1. trigonal BaBiSbO6 in P-31c, N replacing O: ML-HSE06 (remark: further charges may be stable) trap level E_t − E_v (0/−) 2.4 eV
2. Mg3As4 in Fdd2, (130) surface, from the bulk band edges: ML-r²SCAN+rVV10 E_vac − E_VBM 5.0 eV
3. monoclinic Bi3Te4O10Cl5 in C2/m: ML-HSE06 ε_∞ 4.8
4. tetragonal ordered Zr0.75Ti0.25O2 in I4_122: ML-PBE0 estimated band gap 5.8 eV